ML estimates.

With ML-HSE06, we obtain for BaAlH₅ (space group #57) an optical anisotropy Δn of 0.062.

Calculations on Ca3Y4O9 (space group R3) with ML-HSE06 yield an optical anisotropy Δn of 0.010.

Calculations on Al₂C₂O₅ (space group #1) with ML-HSE06 yield an optical anisotropy Δn of 0.221.

With ML-PBE0, of the electrons alone, at long wavelengths, we obtain for SrZr(BO₃)₂ (space group #148) an optical anisotropy Δn of 0.125.

Calculations on Ba₂Gd₂Ge₄O₁₃ (space group #15) with ML-r²SCAN and HSE06 yield an optical anisotropy Δn of 0.029.

With ML-r²SCAN and r²SCAN+rVV10, we obtain for CaInCrS4 (space group Imma) an optical anisotropy Δn of 0.190.

Calculations on Na2O2 (space group Pnma) with ML-r2SCAN yield an optical anisotropy Δn of 0.142.

With ML-HSE06, we obtain for Pb₂TaO₂(SeO₃)₂I (space group #4) an optical anisotropy Δn of 0.147.

Calculations on BiSb₃Se₆ (space group #11) with ML-r²SCAN and r²SCAN+rVV10 yield an optical anisotropy Δn of 0.818.

With ML-HSEsol, of the electrons alone, at long wavelengths, we obtain for Ba₂OTe (space group #129) an optical anisotropy Δn of 0.070.

Calculations on sulfur trioxide (SO₃) (space group #60) with ML-PBEsol, of the electrons alone, at long wavelengths yield an optical anisotropy Δn of 0.121.

Calculations on Sr₃GeTe₄ (space group #31) with ML-HSE06 yield an optical anisotropy Δn of 0.140.

With ML-r²SCANh, of the electrons alone, at long wavelengths, we obtain for SrTiNb₄O₁₃ (space group #63) an optical anisotropy Δn of 0.092.

Calculations on Rb2Zr(IO3)6 (space group R-3) with ML-r2SCAN yield an optical anisotropy Δn of 0.048.

With ML-HSE06, of the electrons alone, at long wavelengths, we obtain for SbO(NbO₄) (space group #19) an optical anisotropy Δn of 0.078.

With ML-HSE06, we obtain for KNaThF₆ (space group #147) an optical anisotropy Δn of 0.020.

With ML-HSE06, we obtain for MgAl₂TeSe₃ (space group #1) an optical anisotropy Δn of 0.037.

With ML-r2SCAN, we obtain for Tb₂GeO₄(CO₃) (space group #2) an optical anisotropy Δn of 0.073.

Calculations on TmOBr (space group #129) with ML-r²SCAN and r²SCAN+rVV10 yield an optical anisotropy Δn of 0.153.

Calculations on BaZrBi₂Se₈ (space group #62) with ML-r²SCAN and r²SCAN+rVV10 yield an optical anisotropy Δn of 0.615.

With ML-HSE06, we obtain for LaGdTeO₆ (space group #163) an optical anisotropy Δn of 0.079.

With ML-HSE06, we obtain for BaGa₂As₂O₇ (space group #2) an optical anisotropy Δn of 0.080.

With ML-r²SCAN and PBEsol+U, we obtain for silver(III) oxide (Ag₂O₃) (space group #167) an optical anisotropy Δn of 0.592.

With ML-HSEsol, of the electrons alone, at long wavelengths, we obtain for ordered AlTe₀.₅Se₀.₅ (space group #160) an optical anisotropy Δn of 0.304.

Calculations on Rb₂Tb₂ZnO₅ (space group #139) with ML-r2SCAN yield an optical anisotropy Δn of 0.041.

With ML-HSE06, we obtain for ordered Na₀.₅Cs₁.₅O (space group #72) an optical anisotropy Δn of 0.047.

With ML-r²SCAN, of the electrons alone, at long wavelengths, we obtain for ordered Sc₀.₅Ga₀.₅N (space group #26) an optical anisotropy Δn of 0.086.

Calculations on SrCu₂O₃ (space group #71) with ML-HSE06 yield an optical anisotropy Δn of 0.550.

With ML-r²SCAN+U+rVV10 and HSE06, we obtain for MnOBr (space group #59) an optical anisotropy Δn of 0.445.

Calculations on Na3Be2Ag9F16 (space group Aea2) with ML-r2SCAN yield an optical anisotropy Δn of 0.025.

With ML-r2SCAN, we obtain for SrSnGeO₅ (space group #15) an optical anisotropy Δn of 0.051.

Calculations on ordered SnZr₀.₅Ti₀.₅O₃ (space group #99) with ML-r2SCAN yield an optical anisotropy Δn of 0.083.